Estimates from a network trained on simulations for known or invented materials (not first-principles results)

| crystal | theory | Gibbs free energy of grain boundary segregation [eV] |
|---|---|---|
| Ru-doped Mo at 900 K | ML-r2SCAN | -0.92 |
| Ca-doped Al at 650 K | ML-r2SCAN | -1.08 |
| Br in Ag at 800 K | ML-r2SCAN | -0.50 |
| Be-doped Au at 500 K | ML-r2SCAN | -0.52 |
| P-doped Cu at 900 K | ML-r2SCAN | -0.83 |
| Ba-doped Ir at 600 K | ML-r2SCAN | -2.68 |
| I-doped Cu at 600 K | ML-r2SCAN | -1.28 |
| Na-doped Mo at 750 K | ML-r2SCAN | -1.13 |
| Sr-doped Pd at 750 K | ML-r2SCAN | -1.02 |
| Hg-doped Ta at 900 K | ML-r2SCAN | -0.48 |
| Sr in Cu at 400 K | ML-r2SCAN | -2.00 |
| Te-doped Ni at 850 K | ML-r2SCAN | -0.92 |
| Zr-doped Al at 700 K | ML-r2SCAN | -0.43 |
| Se-doped Ni at 500 K | ML-r2SCAN | -0.93 |
| Mg-doped Ru at 650 K | ML-r2SCAN | -0.57 |
| Ta-doped Pd at 450 K | ML-r2SCAN | -0.07 |
| V-doped Rh at 900 K | ML-r2SCAN | -0.12 |
| Ru-doped Ni at 800 K | ML-r2SCAN | -0.23 |
| Ti in Rh at 550 K | ML-r2SCAN | -0.16 |
| Ga in Co at 600 K | ML-r2SCAN | -0.20 |
| Cd-doped Pt at 850 K | ML-r2SCAN | -0.18 |
| Cr-doped Mo at 500 K | ML-r2SCAN | -0.43 |
| zinc in hexagonal close-packed cobalt at 800 K | ML-r2SCAN | -0.13 |
| Li-doped Ag at 750 K | ML-r2SCAN | -0.09 |